Nb5S4 (I4/m, tetragonal), neutral S vacancy, sulfur chemical potential at its upper limit by ML-r²SCAN → formation energy 3.66 eV
P4/nmm LaOF(100) on Ia-3 Tm2O3(110) by ML-r2SCAN+rVV10 (remark: this method failed a lab check) → work of separation 2.04 J/m²
RuInCOF6 (Ima2, orthorhombic) by ML-HSE06 → predicted band gap 2.48 eV
crystalline ScGaC2 on amorphous ZrO2 by ML-r²SCAN (remark: a learned potential made the glass) → unrelaxed work of separation 3.12 J/m²
Pnma ZrGe (110)/I41/amd ScVO4 (101) contact by ML-r2SCAN+rVV10 with HSE06 band edges (remark: this method failed a lab check) → electron barrier 0.33 eV
a-N2O5 gate dielectric on 1L-MoS2 by ML-r2SCAN with hybrid band edges (remark: a learned potential made the glass; this method failed a lab check) → electron barrier 1.62 eV
Ga10Ac6Po3Te21 (Pna21, orthorhombic), neutral Te vacancy, tellurium chemical potential at its upper limit by ML-r²SCAN → formation energy 1.92 eV
ordered Hg0.25Cd0.75Te (P-4m2, tetragonal), Li substitutional on Cd by ML-r2SCAN+rVV10 with HSE06 band edges (remark: further charges may be stable) → transition level above valence band (0/-1) 0.03 eV
BaTb3InO7 (P1), (011) surface by ML-r²SCAN → surface energy 1.07 J/m²
RhNbLi3O5 (P-1, triclinic) by ML-HSE06 → predicted band gap 2.41 eV
TiSe3 (P21/m, monoclinic), Se vacancy, at the chemical potential limit most favorable to the defect by ML-r2SCAN+rVV10 with HSE06 band edges (remark: further charges may be stable) → formation energy with Fermi level in mid gap 0.55 eV
Ac6Si4Ge2O21 (P21/c, monoclinic) by ML-r²SCAN → formation energy -3.29 eV per atom
AuK3Ge2 (R-3c, rhombohedral) by ML-r2SCAN+rVV10 (remark: without LO-TO splitting) → highest zone-center phonon frequency 248 cm⁻¹
Pd5Ca (11-21) surface (P6/mmm, hexagonal) by ML-r²SCAN → work function 4.45 eV
AgZn/CdTe (110) interface by ML-r²SCAN → interface energy 0.58 J/m²
Te2B (Pbcn, orthorhombic) by ML-r²SCAN → predicted band gap 0.59 eV